orthorhombic CaSO$_{4}$ (space group No. 63), (112)-oriented surface, from the bulk band edges by ML-DFT-HSE06 → ionization potential 8.78 eV